{"formula": "Ga₅₀La₅₀ glass", "xc": "ML-DFT (r2SCAN)", "remark": "a learned potential made the glass", "energy of formation ΔEf [eV atom⁻¹]": -0.45}
{"formula": "GaN covered by a-Zr₀.₉Pr₀.₁O₁.₉₅", "xc": "ML-r2SCAN with hybrid band edges", "remark": "a learned potential made the glass; this method failed a lab check; 4f levels left out", "conduction band discontinuity ΔEc (positive if higher in Zr₀.₉Pr₀.₁O₁.₉₅) [eV]": 1.37}
{"formula": "amorphous Ge₃₈Sn₉Te₃₈S₁₅", "xc": "ML-DFT (r2SCAN)", "remark": "a learned potential made the glass", "static dielectric constant ε0": 31.6}
{"formula": "GaP₅O₁₄", "sg": "#14", "xc": "ML-hybrid DFT (HSE06)", "estimated Eg [eV]": 7.29}